# Neural-network predictions for real and hypothetical materials (not simulated directly)

## YNb3S6 (10-11) surface [P63/mcm]
ML-r²SCAN+rVV10 results
ionisation energy: 4.31 eV